Surrogate-model predictions

| Crystal | Functional | Remark | Ideal work of separation (W_sep) [J m-2] |
|---|---|---|---|
| P63/mmc Re(0001) on Fm-3m Pt(111) | ML-predicted r²SCAN+rVV10 | - | 6.1 |
| CoGe2(201) [Cmce]/V3Ge(110) [Pm-3n] | ML-predicted r²SCAN+rVV10 | - | 4.4 |
| R-3c LaCuO3(01-12) on Pm-3m LaAlO3(100) | ML-predicted r²SCAN+rVV10 | this method failed a lab check: work of separation | 3.2 |
| R-3 ZnSnF6(01-12) on Pmc21 AlGaN2(010) [wurtzite (10-10)] | ML-predicted r²SCAN+rVV10 | - | 0.8 |